{"compound": "barium gold aluminum antimonide Ba2Au3AlSb4", "space_group": "P-4m2, #115", "method": "ML-r2SCAN+rVV10", "reflectance (633 nm) [%]": 49.0}
{"compound": "Sc3HfO", "space_group": "P4/mmm", "method": "ML-r²SCAN", "interband ε2 (5 eV)": 5.49}
{"compound": "CuZn(OH)3F", "space_group": "Cmm2, #35", "system": "at 300 K", "method": "ML-r2SCAN+rVV10", "isochoric heat capacity [MJ/(m³ K)]": 2.78}
{"compound": "lanthanum aluminum arsenide LaAlAs", "space_group": "Cmcm, #63", "method": "ML-r²SCAN", "cohesive energy [eV/atom]": 4.55}
{"compound": "Tl3LaIn2S6", "space_group": "C2/m", "method": "ML-r2SCAN with spin–orbit coupling", "r2SCAN gap with the coupling [eV]": 1.00}
{"compound": "SrMg2Pt", "space_group": "Cmcm", "method": "ML-r²SCAN", "estimated band gap with spin-orbit coupling [eV]": 0.00}
{"compound": "Ca4Y5Ge3SbAs", "space_group": "P2/m, #10", "method": "ML-r²SCAN", "estimated band gap with spin-orbit coupling [eV]": 0.00}
{"compound": "Ti-Au-Ga compound Ti2AuGa", "space_group": "P4/mmm, #123", "method": "ML-r²SCAN", "cohesive energy [eV/atom]": 4.40}
{"compound": "BaTi2Ag4SnS8", "space_group": "Pmn21, #31", "system": "at 300 K", "method": "ML-r²SCAN", "frequency below which heat is carried (50%) [cm-1]": 23.8}
{"compound": "Sc-Mg-Cu compound Sc4MgCu3", "space_group": "Pmmm, #47", "method": "ML-r²SCAN", "elastic constant (C12) [GPa]": 62}
{"compound": "silver indium chromium telluride AgInCr4Te8", "space_group": "F-43m, #216", "method": "ML-r²SCAN", "lead of parallel spins over the best other order [meV per magnetic atom]": 8}
{"compound": "Ca-Mg-Ir compound CaMg3Ir", "space_group": "Pm-3m, #221", "method": "ML-r²SCAN", "absorption of a small sphere in water (700 to 1350 nm) [μm²/μm³]": 13.2}
{"compound": "Lu-Be-Al-Pd compound Lu2BeAlPd2", "space_group": "Pnma, #62", "method": "ML-r²SCAN", "reflectance (dip in reflectance) [%]": 45.8}
{"compound": "Nb-Mo-Cr compound Nb2MoCr", "space_group": "Immm, #71", "method": "ML-r²SCAN", "elastic constant (C12) [GPa]": 118}
{"compound": "lead cobalt fluoride PbCo6F14", "space_group": "R-3, #148", "system": "at 300 K", "method": "ML-r2SCAN+U", "heat capacity weighted anharmonic linewidth percent of frequency": 4.36}
{"compound": "nickel tungsten oxide NiW2O7", "space_group": "P21/c, #14", "method": "ML-r2SCAN+U+rVV10", "largest atomic moment [μB]": 1.69}